compound	method	remark	work of separation [J/m²]
In(101)/C-terminated antiperovskite-structured Ti₃AlC(001)	ML-r2SCAN+rVV10	this method failed a lab check	1.82
V(110)/Sc-terminated aluminium diboride-structured ScB₂(11−21)	ML-r2SCAN+rVV10	this method failed a lab check	3.26
Al(111) on HfC(110) (rock salt structure)	ML-r2SCAN+rVV10	this method failed a lab check	3.82
Al(111)/shcherbinaite-structured V₂O₅(001)	ML-r2SCAN+rVV10	this method failed a lab check	2.01
Na(110)/M′-fergusonite-structured YTaO₄(010)	ML-r2SCAN+rVV10	this method failed a lab check	0.49
Al₃Sc(111)/α-MoB-structured MoB(112)	ML-r2SCAN+rVV10	this method failed a lab check	3.25
Au(001) on WSi-ended W5Si3(110) (W5Si3 structure)	ML-r2SCAN+rVV10	this method failed a lab check	3.44
Zr(0001)/fluorite-structured CaF₂(110)	ML-r2SCAN+rVV10	this method failed a lab check	0.92
Nb(110)/TaN(001) (rock salt type)	ML-r2SCAN+rVV10	this method failed a lab check	3.50
Sc(0001)/rhombohedral trifluoride-structured AlF₃(11−20)	ML-r2SCAN+rVV10	this method failed a lab check	1.52
Ta(110)/tugarinovite-structured MoO₂(−101)	ML-r2SCAN+rVV10	this method failed a lab check	3.62
Na(110) on Ta3N5(110) (pseudobrookite structure)	ML-r2SCAN+rVV10	this method failed a lab check	1.00
Ni(001)/zabuyelite-structured Li₂CO₃(001)	ML-r2SCAN+rVV10	this method failed a lab check	0.54
Sb(0001)/X1 oxyorthosilicate-structured La₂SiO₅(−101)	ML-r2SCAN+rVV10	this method failed a lab check	0.35
CuPd(110)/calcium hexaboride-structured YB₆(111)	ML-r2SCAN+rVV10	this method failed a lab check	2.65
Ag(111)/rutile-structured IrO₂(100)	ML-r2SCAN+rVV10	this method failed a lab check	1.77